Estimated by a model fitted to DFT

Crystal & Functional & Remark & Work of separation W_sep [J/m^2] \\
\hline
MgCu2-type YPt₂(111) grown on cubic iron(100) & ML-r2SCAN+rVV10 & - & 3.27 \\
hexagonal magnesium diboride (101̄1) grown on tetragonal AgLaOS(001) & ML-r2SCAN+rVV10 & this method failed a lab check: work of separation & 1.54 \\
P63/mmc Ru(0001) on R-3c Ni3C(10-14) & ML-r2SCAN+rVV10 & - & 4.3 \\
spinel magnesium scandium sulfide (110) grown on cubic lead sulfide (110) & ML-r2SCAN+rVV10 & - & 0.65 \\